ML estimates for materials that may not exist (not simulated directly):

When a neutral S vacancy in Ba15PoS14 (P-3m1) (S-rich) is calculated with ML-r²SCAN, the formation energy E_f is 5.04 eV.

We ran ML-r²SCAN on a neutral vacant Zn site in La-Mn-Zn compound La₃Mn₄Zn₄ (Immm) (Zn-rich growth conditions) and found that its formation energy E_f is 1.24 eV.

We ran ML-r²SCAN on a neutral vacant O site in Sr₂B₆O₁₁ (P2₁/c) (O-rich growth conditions) and found that its formation energy E_f is 5.99 eV.

When a neutral vacant C site in zirconium palladium carbide Zr₅Pd₃C (P6₃/mcm) (C-rich growth conditions) is calculated with ML-r²SCAN, the formation energy E_f is 1.63 eV.

We ran ML-r²SCAN on a neutral vacant Nb site in strontium niobium tungsten oxide SrNbWO₆ (Amm2) (Nb-rich growth conditions) and found that its formation energy E_f is 4.32 eV.

When a neutral vacant Se site in CaScAsSe (R3m) (Se-rich growth conditions) is calculated with ML-r2SCANh, the formation energy E_f is 4.67 eV.

When a neutral vacant Ga site in Y-Ga-Sn compound Y₈GaSn₂ (C2/m) (Ga-rich growth conditions) is calculated with ML-r²SCAN, the formation energy E_f is 2.74 eV.

We ran ML-r²SCAN on a neutral N vacancy in Y2ScN3 (P-3m1) (N-rich) and found that its formation energy E_f is 2.75 eV.

When a neutral vacant Cs site in ordered Cs₀.₅Li₀.₅Ge (Fd3̄m) (Cs-rich growth conditions) is calculated with ML-r²SCAN, the formation energy E_f is 1.62 eV.

When a neutral vacant Te site in bismuth cadmium telluride Bi₂CdTe₄ (R3̄m) (Te-rich growth conditions) is calculated with ML-HSE06+D3, the formation energy E_f is 1.77 eV.

When a neutral N vacancy in C2H3Cd2N3O5S (C2/c) (N-rich) is calculated with ML-r2SCAN+rVV10, the formation energy E_f is 2.39 eV.

We ran ML-HSE06+D3 on a neutral vacant S site in tungsten sulfide WS₂ (P6₃/mmc) (S-rich growth conditions) and found that its formation energy E_f is 3.29 eV.

When a neutral vacant N site in magnesium titanium nitride Mg₅Ti₂N₆ (C2/c) (N-rich growth conditions) is calculated with ML-r²SCAN, the formation energy E_f is 3.21 eV.

When a neutral vacant O site in sodium tantalum oxide Na₇TaO₆ (R3) (O-rich growth conditions) is calculated with ML-r²SCAN, the formation energy E_f is 5.74 eV.

When a neutral vacant Al site in silver gallium aluminum selenide Ag₃Ga₂AlSe₆ (I4̄) (Al-rich growth conditions) is calculated with ML-r²SCAN, the formation energy E_f is 4.55 eV.

When a neutral vacant O site in NaAt·2H₂O (P1̄) (O-rich growth conditions) is calculated with ML-HSE06, the formation energy E_f is 3.03 eV.